BaRb$_{6}$Br$_{8}$ [Fm-3m, No. 225]; ML-r2SCAN+rVV10; conduction-band density-of-states effective mass 0.39 m₀
C10H8Br2Y2OPb [C2]; ML-r2SCAN+rVV10; conduction-band density-of-states effective mass 3.7 m₀
yttrium orthoscandate (YScO$_{3}$) [P2$_{1}$/c, No. 14]; ML-r²SCAN; conduction-band density-of-states effective mass 3.5 m₀
ordered Ba$_{0.5}$Ca$_{0.5}$AgP [P-3m1, No. 164]; ML-r2SCAN+rVV10; conduction-band density-of-states effective mass 1.86 m₀